| Crystal | Space group | Functional | Abbe number Vd |
|---|---|---|---|
| SnZnAl2Dy2O9 | R-3m, rhombohedral | ML-r2SCAN shifted to the HSE06 gap | 53.0 |